Estimates for ideal, clean interfaces

estimated r2SCAN+rVV10 predicts that AgMg(110) bonded to fluorite-structured BaF₂(111) (remark: this method failed a lab check: a work of adhesion's change between two substrates) has a work of separation of 0.49 J m⁻².
estimated r2SCAN+rVV10 predicts that α-MoGe₂(101)/rhombohedral MgTiO₃(011̄2) (remark: this method failed a lab check: work of separation) has a work of separation of 1.16 J m⁻².
estimated r2SCAN+rVV10 predicts that P21/c Pd7Se2(10-1) on I4/mcm Hf2Si(101) has a work of separation of 4.35 J m⁻².
estimated r2SCAN+rVV10 predicts that tetragonal WB(001)/orthorhombic InBr(110) (remark: this method failed a lab check: work of separation) has a work of separation of 0.88 J m⁻².
estimated r2SCAN+rVV10 predicts that cubic LuPd(100)/pyrite CoS₂(100) has a work of separation of 4.63 J m⁻².
estimated r2SCAN+rVV10 predicts that Ba(110) bonded to Si-terminated 312 MAX-structured Ti₃SiC₂(0001) (remark: this method has passed no lab check, and failed one on pairs that react) has a work of separation of 2.35 J m⁻².
estimated r2SCAN+rVV10 predicts that Fm-3m PtIn2(111) on P-3m1 HfTe2(0001) has a work of separation of 0.56 J m⁻².
estimated r2SCAN+rVV10 gives rhombohedral Bi(011̄5)/tetragonal ZnF₂(100) (remark: this method failed a lab check: work of separation) a work of separation of 0.3 J m⁻².
estimated r2SCAN+rVV10 gives Ibam Ti6Ge5(110) on Fm-3m PtIn2(111) a work of separation of 1.84 J m⁻².
estimated r2SCAN+rVV10 gives orthorhombic Sb₂Se₃(101)/cubic ZnS(110) a work of separation of 0.28 J m⁻².
estimated r2SCAN+rVV10 gives bcc W(111)/cubic GaP(100) (remark: this method failed a lab check: work of separation) a work of separation of 3.65 J m⁻².
estimated r2SCAN+rVV10 gives tetragonal TiAl(101)/hexagonal Dy(101̄1) a work of separation of 2.64 J m⁻².